Formula & Symmetry & Theory & Result \\
\hline
Cs$_{3}$Ce$_{3}$ZnHg$_{3}$S$_{10}$ & No. 147 & ML-r²SCAN & electronic dielectric permittivity ε$_{el}$ (r2SCAN meta-GGA) 5.44 \\
Sc$_{2}$PtO$_{5}$ & No. 118 & ML-HSE06 & high-frequency relative permittivity 5.09 \\
LaInO3 & P21/m & ML-r²SCAN & high-frequency relative permittivity 3.97 \\
Ga3NbO7 & P63/mcm & ML-HSE06 & high-frequency relative permittivity 4.06 \\
Be$_{3}$AlGaN$_{4}$ & No. 225 & ML-r²SCAN & high-frequency relative permittivity 5.15 \\
Dy$_{2}$O$_{2}$(CN$_{2}$) & No. 164 & ML-HSE06 & high-frequency relative permittivity 3.66 \\
Ba2Ca2YBiF14 & P-1 & ML-r²SCAN & electronic dielectric permittivity ε$_{el}$ (r2SCAN meta-GGA) 2.52 \\
Cd$_{2}$MnPaO$_{6}$ & No. 2 & ML-HSE06 & high-frequency relative permittivity 4.79 \\
RaAg$_{2}$SnS$_{4}$ & No. 152 & ML-r²SCAN & high-frequency relative permittivity 5.98 \\
Cd$_{2}$V$_{2}$O$_{7}$ & No. 199 & ML-r²SCAN & high-frequency relative permittivity 4.18 \\
Be$_{7}$CdTe$_{2}$Se$_{6}$ & No. 174 & ML-r2SCAN and r2SCAN+rVV10 & high-frequency relative permittivity 6.15 \\
HgZn2Si3As6 & I212121 & ML-r²SCAN & electronic dielectric permittivity ε$_{el}$ (r2SCAN meta-GGA) 12.5 \\
KAg$_{4}$Mg$_{4}$Zn$_{6}$Al$_{5}$Te$_{20}$ & No. 2 & ML-r²SCAN & electronic dielectric permittivity ε$_{el}$ (r2SCAN meta-GGA) 6.86 \\
CaLa$_{2}$Cu$_{2}$O$_{6}$ & No. 139 & ML-r2SCAN and HSE06 & high-frequency relative permittivity 4.90 \\
K$_{4}$CrO$_{4}$ & No. 2 & ML-HSE06, on the structure from r2SCAN+U+rVV10 & high-frequency relative permittivity 2.79 \\
Na$_{5}$MoO$_{4}$N & No. 36 & ML-HSE06 & high-frequency relative permittivity 2.92 \\
RaMg2Ge3O9 & P-1 & ML-HSE06 & high-frequency relative permittivity 3.01 \\
Ca$_{3}$Cd$_{2}$As$_{2}$Se$_{2}$ & No. 10 & ML-r²SCAN & electronic dielectric permittivity ε$_{el}$ (r2SCAN meta-GGA) 7.72 \\
Be2Ge2AsP3 & C2 & ML-r2SCANh & high-frequency relative permittivity 9.5 \\
NiLa$_{2}$S$_{4}$O$_{16}$ & No. 15 & ML-HSE06 & high-frequency relative permittivity 2.68 \\
Cu(IO$_{3}$)(OH) & No. 9 & ML-r2SCAN and r2SCAN+rVV10 & high-frequency relative permittivity 4.26 \\
Pb2Ti6O13 & C2/m & ML-HSE06 & high-frequency relative permittivity 5.83 \\
RbNiBe$_{3}$F$_{9}$ & No. 188 & ML-HSE06 & high-frequency relative permittivity 1.88 \\
cubic perovskite AgTaO$_{3}$ & - & ML-HSEsol & high-frequency relative permittivity 5.42 \\